About these data: all values are estimated by a machine-learned model of the named method and are neither calculated nor measured. Some random noise has been added.

Our surrogate r²SCAN+rVV10 estimate of the relaxed work of separation (impurity left on the energetically preferred surface) for a layer of Sc(0001) on a substrate of VB(111) with a sheet density of 5.7e14 S atoms per cm² sandwiched between them (remark: this method has passed no lab check, and failed one on pairs that react) is 2.7 J/m².
The surrogate r²SCAN data give the interfacial work of separation for rutile-type TiO₂(100) covered first with 3.7 Si atoms per square nanometre and then with Co(0001) (remark: not checked against measurements) as about 0.8 J/m².
Based on surrogate r²SCAN+rVV10, the relaxed adhesion energy (work per area to split the interface, minimized over which surface keeps the impurity) for Au(001)/PtCoO₂(011̄2) with P impurities at 8.1e14 cm⁻² between film and substrate (remark: this method has passed no lab check, and failed one on pairs that react) is estimated at 1.51 J/m².
Our surrogate r²SCAN+rVV10 estimate of the separation energy per unit area (after relaxation, impurity kept on the side that minimizes the energy) for a film of W(110) on Hf-ended SrHfO₃(101) with S impurities at 3.0e14 cm⁻² at the interface (remark: this method failed a lab check: a work of adhesion's change between two substrates) is 0.62 J/m².
